Estimates, from a fitted model

Columns: ML-estimated band gap [electron volts]; ML-estimated Debye temperature [K]; ML-estimated temperature of fusion [K]
GaP₄O₈ = 5.64 340 720
NaAl₆ScZn₃S₁₄ = 3.18 380 1400
PbCl₃Br = 2.53 120 400
KLuSe₂ = 3.28 230 1700
Ag₀.₂₅Li₀.₇₅GaTe₂ = 1.55 190 960
tetragonal KGa₅Se₈ (P4̄2m) = 2.38 210 1200
SrAg₂SnSe₀.₇₅S₃.₂₅ = 1.56 190 1200
AgAlTe1.4S0.6 = 2.39 200 1100
Sr₂.₇La₁.₂Ir₀.₆Pt₀.₄O₇.₃₅ = 1.17 350 1900
Na₀.₆Ag₀.₄HO = 3.58 280 670
RuSi₀.₃₉Sn₀.₆₁ = 0.16 360 1700
Y₂HgSe₄ = 1.30 190 1600
Al₀.₄₂Ga₀.₆As₀.₄P₀.₅₈ = 2.15 400 1600
CuBiNO = 0.93 240 1100
Nb₃N₅ = 1.40 610 2100
Ba₂YTaS₆ = 1.68 260 1900